Estimates, from a fitted model

Each compound, then its ML-estimated Debye temperature θ_D [K]
SrFe2Se3 = 205
Na0.9Al0.98Si1.1Ga0.014 = 374
HgGaS (mercury gallium sulfide) = 162
Ni1.04Sn1.158Si0.772 (nickel tin silicide) = 299
IrCl2O (Immm) = 187
NdNiGe2 (neodymium nickel germanide) = 338
V2ZnC (vanadium zinc carbide) = 578
ZrN0.9163O0.0187 = 556
Sr10Mn2In3P11 (strontium manganese indium phosphide) = 279
Mn0.9Ta0.1 = 415
ZrN0.8789C0.0561 = 577
Ba(Si3Cd)4 = 368
Tl2Si3CuS6 = 212
YAl2Rh5 = 377
Mn-Zn-Ni compound Mn3ZnNi = 395
Ru-Ir compound Ru0.95Ir0.05 = 531
HfPdS (hafnium palladium sulfide) = 275
TaSO4 = 320
TmSiIr = 318
Dy-In-Ni compound DyInNi = 247
ScFeSi = 472
RbAgZrTe3 = 145
Dy-In-Pt compound DyIn2Pt5 (I4/mmm) = 235
Rb9Si11Ni4 = 228
In0.05Mg0.95Pd1.25Sb (indium magnesium palladium antimonide) = 263
Cu2Cd15S19 (copper cadmium sulfide) = 229
V3P0.7Se0.3N = 520
Cs5ErGe2 (cesium erbium germanide) = 107
ordered Ta2SeS4 = 215
Tl(NiO)2 = 225
LuP2Pd4 = 251
KBTe6H6O4 = 190